ML estimates for materials that may not exist (not simulated directly).

[ML-r2SCAN+rVV10] In₀.₂₁Se₀.₇₉ glass (remark: a learned potential made the glass): gravimetric density = 4.95 g/cm3
[ML-r2SCAN+rVV10] amorphous Zn50Ge45Ga5 oxide (remark: a learned potential made the glass): gravimetric density = 4.93 g/cm3
[ML-r2SCAN+rVV10] W₀.₄Bi₀.₃₄Ti₀.₂₆O₂.₂₃ glass (remark: a learned potential made the glass): gravimetric density = 6.52 g/cm3
[ML-r2SCAN+rVV10] B₀.₄₆La₀.₃₁Ba₀.₁₆Si₀.₀₇O₁.₄₅₅ glass (remark: a learned potential made the glass): gravimetric density = 4.52 g/cm3
[ML-r2SCAN+rVV10] Ta₀.₁₇Sb₀.₄₃Se₀.₄ glass (remark: a learned potential made the glass): gravimetric density = 6.55 g/cm3
[ML-r2SCAN+rVV10] BZrSiOxNy glass (B:Zr:Si = 64:25:11, O:N = 83:17) (remark: a learned potential made the glass): gravimetric density = 3.07 g/cm3
[ML-r2SCAN+rVV10] amorphous Zn18Ge82 (remark: a learned potential made the glass): gravimetric density = 5.46 g/cm3
[ML-r2SCAN+rVV10] Zr₀.₅₇La₀.₃₇Hf₀.₀₆O₁.₈₁₅ glass (remark: a learned potential made the glass): gravimetric density = 6.01 g/cm3